Sb(0001)/GaTe monolayer; ML-r2SCAN+rVV10; unrelaxed work of separation W_sep: 0.2 J/m²
HfW2 contact to In2AsP(001); ML-DFT (r2SCAN); γ_int: 0.2 J/m²